Estimated by a model fitted to DFT

Pt atom at an interstitial site in charge state 0 in GaP (zinc-blende) was studied in estimated r2SCAN, where its migration barrier equals 0.7 eV.